Estimates for ideal, clean interfaces

crystal, functional, remark, result
film of cubic RuAl(100) on cubic PbSe(110), ML-r2SCAN+rVV10, this method failed a lab check: work of separation, separation work 2.56 J m-2
Au(001) on AlN(10−10) (wurtzite structure), ML-r2SCAN+rVV10, this method failed its lab check, ideal work of separation (W_sep) 1.87 J m-2
Pnma Ni2Si(101) on Pnma Ni2Ge(101), ML-r2SCAN+rVV10, -, separation work 4.29 J m-2
film of orthorhombic HfSi(210) on α-B6O(01-12), ML-r2SCAN+rVV10, this method failed a lab check: work of separation, separation work 3.38 J m-2
I4/mmm MoSi2(001) on I41/amd Mg2NF(001), ML-r2SCAN+rVV10, this method failed a lab check: work of separation, separation work 1.28 J m-2
film of hexagonal WC(11-20) on CaCu5-type ThIr5(10-10), ML-r2SCAN+rVV10, -, separation work 5.49 J m-2
film of cubic RhSi(110) on kagome CoSn(0001), ML-r2SCAN+rVV10, -, separation work 3.64 J m-2
P63/mmc Na3P(0001) on Fm-3m MgO(100), ML-r2SCAN+rVV10, -, separation work 0.39 J m-2
film of tetragonal ZrO2(100) on vacancy-ordered double perovskite Cs2ZrCl6(100), ML-r2SCAN+rVV10, -, separation work 0.31 J m-2
P63/mcm Ti5Si3(0001) on Pmn21 TaIrTe4(001), ML-r2SCAN+rVV10, -, separation work 1.68 J m-2
film of cubic MgAg(111) on bcc Nb(100), ML-r2SCAN+rVV10, -, separation work 2.91 J m-2
film of MAX-phase Zr2InN(0001) on cubic ZrB12(111), ML-r2SCAN+rVV10, -, separation work 5.87 J m-2